| Compound | Symmetry | Method | Cohesion energy [eV/atom] |
|---|---|---|---|
| Pr2S5Sn | Pbam, No. 55 | ML-r2SCAN | 5.0 |
| Cs2F6LaRb | Fm-3m, No. 225 | ML-r2SCAN | 4.7 |
| As4GeIn2Mg | I-42m, No. 121 | ML-r2SCAN | 3.1 |
| In2O4Te | P-1, No. 2 | ML-r2SCAN+rVV10 | 4.2 |
| Cs3TlMg2F9 | P-3m1 | ML-r2SCAN | 4.1 |
| CdMg2Se5Zn2 | Imm2, No. 44 | ML-r2SCAN+rVV10 | 3.2 |
| In6Ir5 | Immm, No. 71 | ML-r2SCAN | 4.7 |
| GaO3Y | Pna21, No. 33 | ML-r2SCAN | 6.1 |
| NZr2 | R-3m, No. 166 | ML-r2SCAN | 6.7 |
| Pb3MgI8 | P3m1 | ML-r2SCAN+rVV10 | 2.7 |
| CrNi5Ti | Pm, No. 6 | ML-r2SCAN | 4.7 |
| AgInSTh3 | Imm2, No. 44 | ML-r2SCAN+rVV10 | 5.5 |
| AlGe2N5Zn2 | C2221, No. 20 | ML-r2SCAN | 4.4 |
| AlDyS | C2/m, No. 12 | ML-r2SCAN+rVV10 | 5.2 |
| Mo2Pt7Rh9Ti2 | C2/m, No. 12 | ML-r2SCAN | 5.9 |
| Ca3Co2Ge | Pnma, No. 62 | ML-r2SCAN | 3.4 |
| GePdV6 | Pm-3, No. 200 | ML-r2SCAN | 4.7 |
| BBiSc2 | R-3m, No. 166 | ML-r2SCAN | 4.7 |
| N5WY3 | Pbcn, No. 60 | ML-r2SCAN | 6.5 |
| GeSTh | I4/mmm, No. 139 | ML-r2SCAN+rVV10 | 6.1 |
| V2(SO4)3 | C2/c | ML-r2SCAN | 4.9 |
| Cd2Ni3HgTe2Se4 | P63/m | ML-r2SCAN+rVV10 | 3.1 |
| GeNb7S3U | P4/nmm, No. 129 | ML-r2SCAN | 6.1 |
| Ir4P2Si2Zr3 | Immm, No. 71 | ML-r2SCAN | 6.7 |
| Pb5Bi2Te2Se6 | P-3m1 | ML-r2SCAN+rVV10 | 3.3 |
| Ho5NiSb2 | Pnma, No. 62 | ML-r2SCAN+rVV10 | 5.0 |
| Hf4N11ScY4 | P-1, No. 2 | ML-r2SCAN | 6.8 |
| BLi2N2Rb | I4/mmm, No. 139 | ML-r2SCAN | 4.1 |
| C9H6AuClB3PS3 | P-1, No. 2 | ML-r2SCAN+rVV10 | 5.1 |
| Co3RhPt4 | Pmmm | ML-r2SCAN | 5.4 |
| Hf2Ru3Y | P4/mmm, No. 123 | ML-r2SCAN | 6.7 |
| Ca2Ni2Sr | C2/c, No. 15 | ML-r2SCAN | 3.0 |